Estimated by a model fitted to DFT

compound  functional  remark  result
CoAl(110) on AlF3(10−10) (rhombohedral trifluoride structure)  ML-predicted r2SCAN+rVV10  this method failed a lab check: a work of adhesion's change between two substrates  interfacial cleavage energy 0.26 J/m2
Pbam Ti9Se2(010) on Fm-3m Ag(111)  ML-predicted r2SCAN+rVV10  -  work of separation (WoS) 1.84 J/m2